compound & symmetry & theory & optical dielectric constant (real part, 633 nm) \\
\hline
Ni$_5$Ge & Cm, No. 8 & ML-r2SCAN & -10.0 \\
HfMgTiNb & P4mm, No. 99 & ML-r2SCAN & -4.4 \\